According to ML-HSE06 + spin-orbit coupling, the In0.25Ga0.75As0.125Sb0.875/InSb0.0625As0.9375 interface, coherently strained to (110)-oriented InAs (remark: this method failed a lab check) has a band offset CBM(InAs0.9375Sb0.0625) − CBM(In0.25Ga0.75As0.125Sb0.875) of -0.7 eV. According to ML-HSE06 + spin-orbit coupling, Al0.75Ga0.25As0.1875Sb0.8125/In0.625Al0.375As0.6875Sb0.3125 on GaSb(110) (remark: this method failed a lab check) has a band offset CBM(In0.625Al0.375As0.6875Sb0.3125) − CBM(Al0.75Ga0.25As0.1875Sb0.8125) of -0.8 eV. At the ML-HSE06 + spin-orbit coupling level, the InP/InP0.9375As0.0625 interface, coherently strained to (001)-oriented InAs (remark: this method failed a lab check) shows a band offset CBM(InAs0.0625P0.9375) − CBM(InP) of 0.0 eV. At the ML-HSE06 + spin-orbit coupling level, the Ge0.9375Si0.0625/Ge0.375Si0.625 interface, coherently strained to (001)-oriented Si0.375Ge0.625 (remark: this method failed a lab check) shows a band offset CBM(Si0.625Ge0.375) − CBM(Si0.0625Ge0.9375) of -0.4 eV. At the ML-HSE06 + spin-orbit coupling level, Al0.5Ga0.5As/AlAs on InP(001) (remark: this method failed a lab check) shows a band offset CBM(AlAs) − CBM(Al0.5Ga0.5As) of -0.1 eV. At the ML-HSE06 + spin-orbit coupling level, Zn0.375Cd0.625Se/In0.25Al0.75Sb on InP(001) (remark: this method failed a lab check) shows a band offset CBM(In0.25Al0.75Sb) − CBM(Zn0.375Cd0.625Se) of 0.8 eV. At the ML-HSE06 + spin-orbit coupling level, the Ga0.1875In0.8125As/Ga0.5In0.5As interface, coherently strained to (001)-oriented GaAs (remark: this method failed a lab check) shows a band offset CBM(In0.5Ga0.5As) − CBM(In0.8125Ga0.1875As) of 0.2 eV. According to ML-HSE06 + spin-orbit coupling, the In0.375Al0.125Ga0.5P/Al0.6875In0.3125P interface, coherently strained to (110)-oriented AlP (remark: this method failed a lab check) has a band offset CBM(In0.3125Al0.6875P) − CBM(In0.375Al0.125Ga0.5P) of -0.3 eV. According to ML-HSE06 + spin-orbit coupling, the InP/GaSb0.375As0.625 interface, coherently strained to (001)-oriented InP (remark: this method failed a lab check) has a band offset CBM(GaAs0.625Sb0.375) − CBM(InP) of 0.0 eV. According to ML-HSE06 + spin-orbit coupling, the Zn0.5625Hg0.4375S/ZnTe0.0625Se0.9375 interface, coherently strained to (001)-oriented ZnSe (remark: this method failed a lab check) has a band offset CBM(ZnSe0.9375Te0.0625) − CBM(Hg0.4375Zn0.5625S) of 0.9 eV. At the ML-HSE06 + spin-orbit coupling level, In0.3125Ga0.6875As/AlAs0.25P0.75 on GaAs(001) (remark: this method failed a lab check) shows a band offset CBM(AlAs0.25P0.75) − CBM(In0.3125Ga0.6875As) of 0.1 eV. According to ML-HSE06 + spin-orbit coupling, the Sn0.03125Ge0.96875/Al0.25In0.75P interface, coherently strained to (001)-oriented GaP (remark: this method failed a lab check) has a band offset CBM(In0.75Al0.25P) − CBM(Ge0.96875Sn0.03125) of 0.0 eV. According to ML-HSE06 + spin-orbit coupling, Al0.4375Ga0.5625N/In0.1875Al0.8125N on GaN(10−10) (remark: this method failed a lab check) has a band offset CBM(In0.1875Al0.8125N) − CBM(Al0.4375Ga0.5625N) of -0.2 eV. According to ML-HSE06 + spin-orbit coupling, the In0.5625Ga0.4375As0.875P0.125/Al0.875Ga0.125As0.6875Sb0.3125 interface, coherently strained to (001)-oriented GaAs (remark: this method failed a lab check) has a band offset CBM(Al0.875Ga0.125As0.6875Sb0.3125) − CBM(In0.5625Ga0.4375As0.875P0.125) of 0.5 eV. At the ML-HSE06 + spin-orbit coupling level, the AlSb0.8125As0.1875/In0.625Ga0.375As0.625Sb0.375 interface, coherently strained to (001)-oriented InP (remark: this method failed a lab check) shows a band offset CBM(In0.625Ga0.375As0.625Sb0.375) − CBM(AlAs0.1875Sb0.8125) of -0.8 eV. At the ML-HSE06 + spin-orbit coupling level, the Cd0.3125Zn0.6875Se/In0.1875Al0.25Ga0.5625As interface, coherently strained to (110)-oriented Ge (remark: this method failed a lab check) shows a band offset CBM(In0.1875Al0.25Ga0.5625As) − CBM(Zn0.6875Cd0.3125Se) of 0.3 eV. At the ML-HSE06 + spin-orbit coupling level, MgS0.3125Te0.6875/In0.25Al0.75As0.75Sb0.25 on Hg0.4375Zn0.5625Te(001) (remark: this method failed a lab check) shows a band offset CBM(In0.25Al0.75As0.75Sb0.25) − CBM(MgS0.3125Te0.6875) of -0.6 eV. At the ML-HSE06 + spin-orbit coupling level, MgS/Cd0.125Mg0.875Se on GaAs(001) (remark: this method failed a lab check) shows a band offset CBM(Cd0.125Mg0.875Se) − CBM(MgS) of -0.4 eV. According to ML-HSE06 + spin-orbit coupling, the GaSb/Al0.1875In0.8125As interface, coherently strained to (001)-oriented AlSb (remark: this method failed a lab check) has a band offset CBM(In0.8125Al0.1875As) − CBM(GaSb) of -0.6 eV. According to ML-HSE06 + spin-orbit coupling, the Al0.375In0.625P/GaP0.75As0.25 interface, coherently strained to (001)-oriented GaP (remark: this method failed a lab check) has a band offset CBM(GaAs0.25P0.75) − CBM(In0.625Al0.375P) of 0.4 eV. According to ML-HSE06 + spin-orbit coupling, the Ga0.3125In0.6875As/Al0.4375In0.5625As interface, coherently strained to (001)-oriented InAs (remark: this method failed a lab check) has a band offset CBM(In0.5625Al0.4375As) − CBM(In0.6875Ga0.3125As) of 0.5 eV. At the ML-HSE06 + spin-orbit coupling level, the Ge0.625Si0.375/Ge interface, coherently strained to (110)-oriented GaAs (remark: this method failed a lab check) shows a band offset CBM(Ge) − CBM(Si0.375Ge0.625) of 0.1 eV. At the ML-HSE06 + spin-orbit coupling level, the Ga0.5Al0.5As/Ga0.375In0.625P interface, coherently strained to (001)-oriented GaAs (remark: this method failed a lab check) shows a band offset CBM(In0.625Ga0.375P) − CBM(Al0.5Ga0.5As) of -0.4 eV. At the ML-HSE06 + spin-orbit coupling level, Al0.0625Ga0.9375As/InAs0.125P0.875 on GaAs(001) (remark: this method failed a lab check) shows a band offset CBM(InAs0.125P0.875) − CBM(Al0.0625Ga0.9375As) of -0.2 eV. According to ML-HSE06 + spin-orbit coupling, Si0.125Ge0.875/Si0.3125Ge0.6875 on Si0.25Ge0.75(110) (remark: this method failed a lab check) has a band offset CBM(Si0.3125Ge0.6875) − CBM(Si0.125Ge0.875) of 0.0 eV. At the ML-HSE06 + spin-orbit coupling level, the Ga0.5625In0.4375As/Al0.8125Ga0.1875As0.875Sb0.125 interface, coherently strained to (001)-oriented Si0.90625Ge0.09375 (remark: this method failed a lab check) shows a band offset CBM(Al0.8125Ga0.1875As0.875Sb0.125) − CBM(In0.4375Ga0.5625As) of 0.3 eV. At the ML-HSE06 + spin-orbit coupling level, the GaSb0.8125As0.1875/AlAs interface, coherently strained to (110)-oriented ZnSe0.9375Te0.0625 (remark: this method failed a lab check) shows a band offset CBM(AlAs) − CBM(GaAs0.1875Sb0.8125) of 0.1 eV. According to ML-HSE06 + spin-orbit coupling, the Ga0.5In0.5As/CdS interface, coherently strained to (001)-oriented AlAs0.8125P0.1875 (remark: this method failed a lab check) has a band offset CBM(CdS) − CBM(In0.5Ga0.5As) of -0.2 eV. At the ML-HSE06 + spin-orbit coupling level, In0.5625Ga0.4375As0.9375P0.0625/In0.8125Al0.1875As on InP(001) (remark: this method failed a lab check) shows a band offset CBM(In0.8125Al0.1875As) − CBM(In0.5625Ga0.4375As0.9375P0.0625) of 0.1 eV. At the ML-HSE06 + spin-orbit coupling level, the Ga0.8125Al0.1875As/In0.1875Al0.8125As0.6875Sb0.3125 interface, coherently strained to (001)-oriented GaAs (remark: this method failed a lab check) shows a band offset CBM(In0.1875Al0.8125As0.6875Sb0.3125) − CBM(Al0.1875Ga0.8125As) of -0.1 eV. At the ML-HSE06 + spin-orbit coupling level, In0.5625Ga0.4375As0.0625P0.9375/AlAs on GaAs(110) (remark: this method failed a lab check) shows a band offset CBM(AlAs) − CBM(In0.5625Ga0.4375As0.0625P0.9375) of 0.0 eV. At the ML-HSE06 + spin-orbit coupling level, the InP0.8125As0.1875/InP0.5As0.5 interface, coherently strained to (001)-oriented InP (remark: this method failed a lab check) shows a band offset CBM(InAs0.5P0.5) − CBM(InAs0.1875P0.8125) of -0.1 eV.